compound  symmetry  system  functional  E$_f$ [eV]
K$_4$BaNb$_5$O$_{15}$  C2/m  neutral point defect V$_\text{O}$, O-rich  ML-r2SCAN  5.86
DyNiIn$_2$  Cmcm  neutral point defect V$_\text{Ni}$, Ni-rich  ML-r2SCAN  1.01
Co$_7$NiP$_4$  Pm  neutral point defect V$_\text{Co}$, Co-rich  ML-r²SCAN+rVV10  0.47
ZnSc$_4$Sr$_2$As  P-6m2  neutral point defect V$_\text{Zn}$, Zn-rich  ML-r2SCAN  1.73
Ti13Ta3P16  Pm-3m  neutral P vacancy, P-rich  ML-r2SCAN  1.40
BaSr$_2$Ga  P4/mmm  neutral point defect V$_\text{Sr}$, Sr-rich  ML-r2SCAN  1.16
WAl$_{15}$C$_8$  C2/m  neutral point defect V$_\text{W}$, W-rich  ML-r2SCAN  1.78
Mg$_3$BiRu$_2$O$_9$  C2/c  neutral point defect V$_\text{O}$, O-rich  ML-r2SCAN  3.07
CdHg3As6P2  P4/mbm  neutral Hg vacancy, Hg-rich  ML-r²SCAN+rVV10  1.09
Sr$_3$CoNb$_2$O$_9$  P-3m1  neutral point defect V$_\text{O}$, O-rich  ML-r²SCAN+U  5.91
YScH$_2$O$_2$  P2$_1$/c  neutral point defect V$_\text{O}$, O-rich  ML-r2SCAN  6.32
Au3Zn  Pm-3m  neutral Au vacancy, Au-rich  ML-r2SCAN  0.33